Values estimated by a neural network for real and hypothetical materials (not simulated directly).

With ML-DFT-PBEsol, we obtain for Ti$_3$Zn$_2$B$_2$Ir$_2$ [P$\bar{1}$] a shear modulus of 101 GPa. Calculations on Y$_2$NiPdO$_6$ [P2$_1$/c] with ML-PBEsol+U (remark: without LO-TO splitting) yield a top zone-centre optical mode of 611 cm^-1. Calculations on La(SiN$_2$)Cl [P2$_1$/m] with ML-DFT-r2SCAN yield a predicted E$_g$ of 3.45 eV. With ML-DFT-r2SCAN, we obtain for the interface between GdB$_6$ and SiGe(100) an interfacial energy per unit area (γ$_{int}$) of 1.17 J/m^2. With ML-r2SCAN+rVV10, we obtain for a-Ge$_4$Sb$_{34}$Te$_{47}$Se$_{15}$ (remark: a learned potential made the glass) an elastic modulus (E) of 20.3 GPa. With ML-DFT-r2SCAN, we obtain for TbAsSe [Pnma] a bulk modulus K of 81 GPa. With ML-HSE06 + spin-orbit coupling, we obtain for In0.5625Ga0.4375As/In0.5Al0.5As0.875P0.125 on GaAs(001) (remark: this method failed a lab check) a conduction band lineup (In$_{0.5}$Al$_{0.5}$As$_{0.875}$P$_{0.125}$ measured from In$_{0.5625}$Ga$_{0.4375}$As) of 0.58 eV. Calculations on the interface between Pt$_2$Ge and H-terminated diamond(111) with ML-DFT-r2SCAN yield an interfacial energy per unit area (γ$_{int}$) of -0.01 J/m^2. With ML-DFT-HSE06, we obtain for RbNa$_3$(SeO$_3$)$_2$ [P$\bar{3}$] a predicted E$_g$ of 5.65 eV. Calculations on In$_3$GaTe$_2$ [P3] with ML-DFT-r2SCAN yield a resistivity ρ at 300 K of 88 μΩ-cm. With ML-r2SCAN+rVV10 with HSE06 band edges, we obtain for a film of cubic RbBr(100) on orthorhombic InPO$_4$(010) a valence band lineup (RbBr measured from InPO$_4$) of 1.64 eV. With ML-DFT-PBEsol, we obtain for the (100) facet of Zr$_5$Sn$_2$Bi$_2$ [Cmce] a workfunction of 4.40 eV. Calculations on the InAs/Hg$_{0.3125}$Cd$_{0.6875}$S$_{0.5625}$Se$_{0.4375}$ heterojunction, strained to InAs (001) with ML-HSE06 + spin-orbit coupling (remark: this method failed a lab check) yield a valence band lineup (InAs measured from Hg$_{0.3125}$Cd$_{0.6875}$S$_{0.5625}$Se$_{0.4375}$) of 0.68 eV. With ML-DFT-r2SCAN, we obtain for a-Si$_{0.37}$Ta$_{0.37}$Al$_{0.26}$O$_{1.322}$N$_{0.489}$ (remark: a learned potential made the glass) a predicted band gap (tail states included) of 2.68 eV. With ML-DFT-r2SCAN, we obtain for amorphous 25.8Ta$_2$O$_5$·42.8SiO$_2$·22.6HfO$_2$·8.8ZrO$_2$ (remark: a learned potential made the glass) a static dielectric constant of 11.3. Calculations on the Mn–V antisite pair in Nb$_2$V$_3$Mn [P6$_3$/mmc] (charge: 0) with ML-DFT-r2SCAN yield a formation energy of a close antisite pair of 0.55 eV. Calculations on the interface between MgEr and O-terminated diamond(111) with ML-DFT-r2SCAN yield an interfacial energy per unit area (γ$_{int}$) of -6.75 J/m^2. With ML-DFT-HSE06, we obtain for hydrogen at an interstitial site in gallium oxide [R$\bar{3}$c] (remark: further charges may be stable) a (+1/0) CTL above the VBM of 4.60 eV. Calculations on WN on ZnSe(001) with ML-DFT-r2SCAN yield an interfacial energy per unit area (γ$_{int}$) of -0.66 J/m^2. With ML-r2SCAN+rVV10 with HSE06 band edges, we obtain for AgMg(110) on a LiTaO$_3$(10$\bar{1}$0) (lithium niobate structure) substrate a barrier height Φ$_{Bn}$ of 0.73 eV. Calculations on TiO$_2$(100) (P4$_2$/mnm) contacted by AlB2-type YSi$_2$(10$\bar{1}$1) with ML-r2SCAN+rVV10 with HSE06 band edges (remark: this method failed a lab check) yield a barrier height Φ$_{Bn}$ of 0.46 eV. With ML-DD-RSH-CAM, we obtain for Mg on Al's site in Al4C3 [R-3m] (remark: further charges may be stable) a (0/-1) CTL above the VBM of 0.09 eV. With ML-r2SCAN+rVV10, we obtain for SrPb$_2$Se$_3$ [Immm] a formation energy from the elements of -1.23 eV atom⁻¹. With an ML model of a dielectric-dependent hybrid + spin-orbit coupling, we obtain for SrZr0.25Sn0.75O3/Ba0.5Ca0.5HfO3 on LaScO3(001) (remark: this method failed a lab check) a conduction band lineup (Ba$_{0.5}$Ca$_{0.5}$HfO$_3$ measured from SrZr$_{0.25}$Sn$_{0.75}$O$_3$) of 0.79 eV. With ML-DFT-r2SCAN, we obtain for the (110) surface of LiCd2In [Fm-3m] a workfunction of 3.94 eV. With ML-DFT-r2SCAN, we obtain for the interface between MgAg and α-Ga$_2$O$_3$(0001) an interfacial energy per unit area (γ$_{int}$) of -3.06 J/m^2. With ML-DFT-r2SCAN, we obtain for C in Co at 800 K a grain-boundary segregation free energy ΔG$_{seg}$ of -0.65 eV. With ML-r2SCAN+rVV10, we obtain for Sn(100) on a LiTaO$_3$(10$\bar{1}$0) (lithium niobate structure) substrate (remark: this method failed a lab check) an ideal work of separation (W$_{sep}$) of 0.43 J/m^2. With ML-DFT-r2SCAN, we obtain for W3Zr on amorphous SiO2 (remark: a learned potential made the glass; this method failed a lab check) an effective work function of 3.86 eV. With ML-DFT-r2SCAN, we obtain for the C_Ga + Ga_C antisite pair in Cr$_4$GaC$_2$P [P$\bar{6}$m2] (charge: 0) a formation energy of a close antisite pair of 3.41 eV. Calculations on Cs$_3$In$_5$Ga$_4$ [I$\bar{4}$m2] with ML-DFT-r2SCAN yield a formation energy from the elements of -0.24 eV atom⁻¹. Calculations on a fluorine dopant on a tellurium site in Na$_2$MgTe$_2$ [Ibam] (under the most favorable growth conditions for the defect) with ML-r2SCAN with HSE06 band edges (remark: further charges may be stable) yield an E$_{form}$ (E$_F$ at midgap) of 1.20 eV.